MoMgO₃ in R3̄, #148
functional: ML-HSE06, on the structure from r2SCAN+U
electronic permittivity: 5.25